We used a machine-learned model to estimate what the named method would give for every value below; these are not calculations or measurements. Some random noise has been added.

Estimated pairing energy (neutral pair from neutral constituents, positive means attraction) for hafnium substituting for germanium next to the oxygen interstitial in zinc-blende SiGe (compositionally ordered alloy) (ML-HSE): 2.27 eV.
Within the ML-r²SCAN approximation, the work of separation after relaxation for the Au (001)/TaB (101) boundary decorated with H at 1 monolayer coverage (remark: not checked against measurements) takes the value 1.1 J/m^2.
For the relaxed interfacial work of separation for Cu (111) deposited over Al at 5.1 atoms per nm² on β-gallia-structured Ga2O3 (010) (remark: not checked against measurements), the ML-r²SCAN value is 1.96 J/m^2.
Evaluating the segregation energy per dopant atom for substitutional Al on the Si site at the junction of Mo8P5 and Si (111) (remark: an idealized interface) with ML-r²SCAN gives -1.5 eV.
For interstitial Co next to interstitial H in 4H-SiC (P63mc), the ML-HSE complex binding energy (energy cost of separating the pair) for neutral defects is 1.70 eV.
The short answer is that the ML-HSE association energy (isolated defects minus complex) for neutral defects for Br on As's site next to interstitial Cr in cubic GaAs is about 0.37 eV.
For reference, the ML-r2SCAN+rVV10 work of separation for Au (001) in contact with β-gallia-structured Ga2O3 (010) across an interface containing Mn at a dose of 1.0e15 cm^-2 (remark: this method failed a lab check: a work of adhesion's change between two substrates) is 2.97 J/m^2.
Estimated work of separation (relaxed separated slabs minus the joined interface, per unit area, with the impurity on its preferred side) for the Pd (111)-on-polar orthorhombic hafnia-structured ZrO2 (110) interface carrying 12.1 O atoms per square nanometre (remark: this method failed a lab check: a work of adhesion's change between two substrates) (ML-r2SCAN+rVV10): 1.0 J/m^2.
Using ML-HSE, we find that the binding energy (positive if they attract) (between neutral defects) for a W-for-Si substitution paired with a Br-for-Si substitution (W_{Si}–Br_{Si}) in zinc-blende Si0.5Ge0.5 (an ordered alloy) is 1.81 eV.
Density functional theory with ML-r²SCAN puts the work of separation after relaxation for the Cu (111)/MoO2 (010) interface with Cr at a coverage of 0.17 ML (remark: not checked against measurements) at about 0.9 J/m^2.
For reference, the ML-r²SCAN segregation energy (dopant energy at the best interface site minus that inside the semiconductor) for substitutional As on the Si site at the interface that Si (001) forms with LaC2 (remark: an idealized interface) is about -1.3 eV.
In ML-HSE, the complex binding energy (neutral pair from neutral constituents, positive = bound) associated with S on Ge's site next to vanadium on Ge's site in zinc-blende SiGe (F-43m, an ordered alloy) is about 1.2 eV.
Within ML-r²SCAN, the segregation energy (dopant energy at the best interface site minus that inside the semiconductor) for Ge at a site normally held by Si at the interface of Zn on Si (110) (remark: an idealized interface) comes to -0.4 eV.
The relaxed separation work that ML-r²SCAN assigns to the Os (0001)/rutile-structured GeO2 (110) interface with a sheet density of 7.0e14 F atoms per cm² (remark: not checked against measurements) is 0.99 J/m^2.
The ML-r²SCAN relaxed work of separation (cost per unit area of detaching the film, with the impurity on the more favourable face) for Bi (0001) bonded to Ti2N (101) with 2.6 H atoms per square nanometre in between (remark: not checked against measurements) is about 0.9 J/m^2.
Evaluating the work of adhesion (energy per area to part the interface into relaxed surfaces, leaving the impurity where the energy is lower) for the Pd (001)/B-terminated Mo2B (001) junction incorporating Si at a coverage of 0.89 ML (remark: this method has passed no lab check, and failed one on pairs that react) with ML-r2SCAN+rVV10 gives about 3.59 J/m^2.
